Estimates, from a fitted model

Columns: ML-estimated volume per atom [Å³]; ML-estimated thermal conductivity [W/(m K)]; ML-estimated Debye temperature Θ_D [K]
TeSi$_{2}$Ir$_{2}$ = 17.65, 10, 269
LiSnHSeO$_{5}$ = 12.04, 2.1, 346
Ge$_{4}$Sc$_{4}$InNi$_{2}$ = 17.33, 11, 382
Rb$_{2}$Ta$_{2}$Mn$_{2}$Zn$_{3}$O$_{16}$ = 15.40, 1.7, 288
Tl$_{5}$Eu$_{2}$I$_{4}$Br$_{5}$ (I4/mcm, #140) = 36.8, 0.40, 110
Ni$_{29}$La$_{3}$B$_{10}$CN$_{3}$ = 10.68, 13, 407
V3Mo = 14.14, 39, 357
Mg$_{3}$Ag$_{2}$Pd$_{2}$ (Pbcm, #57) = 16.95, 90, 257
Sm$_{2}$Bi$_{5}$F$_{21}$ (P4$_{1}$2$_{1}$2, #92) = 14.46, 0.74, 259
EuPtMg = 23.1, 17, 196
Ba$_{3}$Ge$_{5}$Hg$_{6}$H$_{4}$O$_{21}$ = 14.13, 1.1, 237
GdZnPt = 19.78, 18, 208
Nd$_{2}$Fe$_{5}$Pb = 18.24, 4.8, 252
SnPb$_{6}$N$_{4}$Cl$_{6}$ = 22.9, 0.9, 167
Eu$_{3}$B$_{3}$Sr$_{2}$ClO$_{9}$ = 14.96, 2.3, 359
Gd$_{6}$Ti$_{2}$Se$_{7}$O$_{6}$ (P2$_{1}$/m, #11) = 19.40, 1.5, 266